Estimates, from a fitted model

The tabulated ML-estimated fundamental gap of Tb2InSe4Cl is 1.86 eV.
The tabulated ML-estimated fundamental gap of Ta2K2P2S11 is 3.88 eV.
The tabulated ML-estimated atomic volume of TlNa5O4 is 15.27 Å³.
The tabulated ML-estimated θ_D of VInCoRh is 330 K.
The tabulated ML-estimated lattice constant c of CeCuN2 (space group P4/nmm) is 9.5 Å.
The tabulated ML-estimated fundamental gap of La0.99V0.01In3O6 is 3.33 eV.
The tabulated ML-estimated fundamental gap of Ga2Bi3Se7Cl is 1.26 eV.
The tabulated ML-estimated fundamental gap of ErSO4F is 7.77 eV.
The tabulated ML-estimated atomic volume of HgPdSeCl is 24.2 Å³.
The tabulated ML-estimated room-temperature thermal conductivity of Mo3Ni2As5 is 16.2 W/m·K.
The tabulated ML-estimated fundamental gap of Cu2.01Zn1.03Sn0.98Se3.97Te0.03 is 1.29 eV.
The tabulated ML-estimated fundamental gap of SrPd(BrO3)4 is 2.15 eV.
The tabulated ML-estimated atomic volume of SiH16Er4I4N2O2 is 14.67 Å³.
The tabulated ML-estimated ε_0 of MnBaSe2 is 10.
The tabulated ML-estimated room-temperature thermal conductivity of Ag5RbTe3 [P42/mnm] is 0.233 W/m·K.
The tabulated ML-estimated atomic volume of Er2Mn2S7 is 20.7 Å³.